Compound, Method, Remark, Result
"interface of AlAs0.5625Sb0.4375 with InP, coherently strained to (001)-oriented InP", ML-HSE06 + spin-orbit coupling, this method failed a lab check, VBO (AlAs0.5625Sb0.4375 − InP) 0.40 eV
Ge0.96875Sn0.03125/Si0.6875Ge0.3125 on Si0.375Ge0.625(001), ML-HSE06 + spin-orbit coupling, this method failed a lab check, VBO (Ge0.96875Sn0.03125 − Si0.6875Ge0.3125) 0.65 eV
"interface of Ge with HgS, coherently strained to (110)-oriented GaAs", ML-HSE06 + spin-orbit coupling, this method failed a lab check, VBO (Ge − HgS) 0.85 eV
In0.625Al0.0625Ga0.3125P/Al0.25Ga0.75As on GaAs(001), ML-HSE06 + spin-orbit coupling, this method failed a lab check, VBO (In0.625Al0.0625Ga0.3125P − Al0.25Ga0.75As) -0.32 eV
"interface of In0.875Al0.125P with GaP, coherently strained to (001)-oriented GaAs", ML-HSE06 + spin-orbit coupling, this method failed a lab check, VBO (In0.875Al0.125P − GaP) -0.11 eV
GaSb/In0.1875Al0.8125As0.6875Sb0.3125 on In0.25Ga0.75As(001), ML-HSE06 + spin-orbit coupling, this method failed a lab check, VBO (GaSb − In0.1875Al0.8125As0.6875Sb0.3125) 0.97 eV
"interface of AlN with In0.3125Al0.4375Ga0.25N, coherently strained to (0001)-oriented GaN", ML-HSE06 + spin-orbit coupling, this method failed a lab check, VBO (AlN − In0.3125Al0.4375Ga0.25N) -0.63 eV
"interface of Ge0.9375Sn0.0625 with Al0.875Ga0.125As0.6875Sb0.3125, coherently strained to (001)-oriented Ge", ML-HSE06 + spin-orbit coupling, this method failed a lab check, VBO (Ge0.9375Sn0.0625 − Al0.875Ga0.125As0.6875Sb0.3125) 0.71 eV
"interface of Si0.21875Ge0.78125 with Si0.09375Ge0.90625, coherently strained to (001)-oriented Si0.5Ge0.5", ML-HSE06 + spin-orbit coupling, this method failed a lab check, VBO (Si0.21875Ge0.78125 − Si0.09375Ge0.90625) -0.14 eV
"interface of Al0.875Ga0.125As0.1875P0.6875Sb0.125 with In0.125Ga0.875P, coherently strained to (001)-oriented AlAs0.4375P0.5625", ML-HSE06 + spin-orbit coupling, this method failed a lab check, VBO (Al0.875Ga0.125As0.1875P0.6875Sb0.125 − In0.125Ga0.875P) -0.01 eV
"interface of Si0.625Ge0.3125Sn0.0625 with Si0.875Ge0.125, coherently strained to (001)-oriented Ge", ML-HSE06 + spin-orbit coupling, this method failed a lab check, VBO (Si0.625Ge0.3125Sn0.0625 − Si0.875Ge0.125) 0.12 eV
"interface of GaAs with AlP0.8125Sb0.1875, coherently strained to (110)-oriented GaAs", ML-HSE06 + spin-orbit coupling, this method failed a lab check, VBO (GaAs − AlP0.8125Sb0.1875) 0.46 eV
Al0.0625Ga0.9375P0.625Sb0.375/In0.625Ga0.375P on GaAs(110), ML-HSE06 + spin-orbit coupling, this method failed a lab check, VBO (Al0.0625Ga0.9375P0.625Sb0.375 − In0.625Ga0.375P) 0.61 eV
"interface of In0.1875Al0.3125Ga0.5N with InN, coherently strained to (0001)-oriented AlN", ML-HSE06 + spin-orbit coupling, this method failed a lab check, VBO (In0.1875Al0.3125Ga0.5N − InN) -0.86 eV
"interface of GaAs0.1875Sb0.8125 with GaSb, coherently strained to (001)-oriented InP", ML-HSE06 + spin-orbit coupling, this method failed a lab check, VBO (GaAs0.1875Sb0.8125 − GaSb) -0.15 eV
"interface of GaAs0.5625Sb0.4375 with Zn0.4375Cd0.0625Mg0.5Se, coherently strained to (001)-oriented InAs", ML-HSE06 + spin-orbit coupling, this method failed a lab check, VBO (GaAs0.5625Sb0.4375 − Zn0.4375Cd0.0625Mg0.5Se) 1.58 eV
"interface of In0.625Ga0.375As with In0.375Al0.625P, coherently strained to (001)-oriented InP", ML-HSE06 + spin-orbit coupling, this method failed a lab check, VBO (In0.625Ga0.375As − In0.375Al0.625P) 0.56 eV
Si0.75Ge0.15625Sn0.09375/Si0.75Ge0.25 on GaAs(001), ML-HSE06 + spin-orbit coupling, this method failed a lab check, VBO (Si0.75Ge0.15625Sn0.09375 − Si0.75Ge0.25) 0.06 eV
"interface of AlSb with In0.625Ga0.375As0.9375P0.0625, coherently strained to (001)-oriented In0.125Al0.875Sb", ML-HSE06 + spin-orbit coupling, this method failed a lab check, VBO (AlSb − In0.625Ga0.375As0.9375P0.0625) -0.07 eV
"interface of GaAs0.8125P0.1875 with Al0.375Ga0.625As, coherently strained to (001)-oriented GaAs0.6875P0.3125", ML-HSE06 + spin-orbit coupling, this method failed a lab check, VBO (GaAs0.8125P0.1875 − Al0.375Ga0.625As) 0.11 eV
Ge/Zn0.625Cd0.375S0.8125Se0.1875 on ZnSe(001), ML-HSE06 + spin-orbit coupling, this method failed a lab check, VBO (Ge − Zn0.625Cd0.375S0.8125Se0.1875) 1.87 eV
"interface of Hg0.125Zn0.875S0.5625Te0.4375 with AlAs0.3125Sb0.6875, coherently strained to (110)-oriented InP", ML-HSE06 + spin-orbit coupling, this method failed a lab check, VBO (Hg0.125Zn0.875S0.5625Te0.4375 − AlAs0.3125Sb0.6875) -0.75 eV
Mg0.125Zn0.875O/AlN on ZnO(10−10), ML-HSE06 + spin-orbit coupling, this method failed a lab check, VBO (Mg0.125Zn0.875O − AlN) 0.45 eV
"interface of MgS0.875Se0.125 with Hg0.3125Zn0.6875S, coherently strained to (001)-oriented InP", ML-HSE06 + spin-orbit coupling, this method failed a lab check, VBO (MgS0.875Se0.125 − Hg0.3125Zn0.6875S) -1.06 eV
In0.25Al0.3125Ga0.4375As0.6875Sb0.3125/In0.375Ga0.625As on InP(001), ML-HSE06 + spin-orbit coupling, this method failed a lab check, VBO (In0.25Al0.3125Ga0.4375As0.6875Sb0.3125 − In0.375Ga0.625As) 0.13 eV
"interface of InAs with In0.5Ga0.5As, coherently strained to (110)-oriented GaSb", ML-HSE06 + spin-orbit coupling, this method failed a lab check, VBO (InAs − In0.5Ga0.5As) -0.13 eV
Hg0.6875Cd0.0625Mg0.25S0.875Se0.125/Al0.1875Ga0.8125As0.625P0.375 on Ge(110), ML-HSE06 + spin-orbit coupling, this method failed a lab check, VBO (Hg0.6875Cd0.0625Mg0.25S0.875Se0.125 − Al0.1875Ga0.8125As0.625P0.375) -0.58 eV
"interface of Zn0.1875Cd0.8125S with Ge, coherently strained to (001)-oriented Ge", ML-HSE06 + spin-orbit coupling, this method failed a lab check, VBO (Zn0.1875Cd0.8125S − Ge) -1.87 eV
In0.125Ga0.875As0.125Sb0.875/In0.1875Al0.8125As on GaSb(110), ML-HSE06 + spin-orbit coupling, this method failed a lab check, VBO (In0.125Ga0.875As0.125Sb0.875 − In0.1875Al0.8125As) 0.77 eV
InP/In0.125Al0.625Ga0.25Sb on InAs0.5Sb0.5(001), ML-HSE06 + spin-orbit coupling, this method failed a lab check, VBO (InP − In0.125Al0.625Ga0.25Sb) -0.40 eV
"interface of In0.5Ga0.5As0.5Sb0.5 with Al0.875Ga0.125As0.6875Sb0.3125, coherently strained to (001)-oriented In0.375Ga0.625As", ML-HSE06 + spin-orbit coupling, this method failed a lab check, VBO (In0.5Ga0.5As0.5Sb0.5 − Al0.875Ga0.125As0.6875Sb0.3125) 0.72 eV
"interface of ZnS0.1875Te0.8125 with InAs, coherently strained to (110)-oriented Al0.0625Ga0.9375Sb", ML-HSE06 + spin-orbit coupling, this method failed a lab check, VBO (ZnS0.1875Te0.8125 − InAs) -0.17 eV